Machine-learning estimates, not calculations

TiAl-terminated antiperovskite-structured Ti3AlN(001)/Pt(001) interface | surrogate r²SCAN+rVV10 (remark: this method has passed no lab check, and failed one on pairs that react) | work of separation W_sep: 5.3 J/m^2
Co(110) (Fm-3m)/Zr2Ni(211) (I4/mcm) interface | surrogate r²SCAN+rVV10 | work of separation W_sep: 4.6 J/m^2
scheelite-structured SrMoO4(001)/CuPd(110) interface | surrogate r²SCAN+rVV10 (remark: this method failed a lab check: a work of adhesion's change between two substrates) | work of separation W_sep: 0.8 J/m^2
Cu3VSe4(100) (P-43m)/BaTe3(001) (P-42_1m) interface | surrogate r²SCAN+rVV10 | work of separation W_sep: 0.5 J/m^2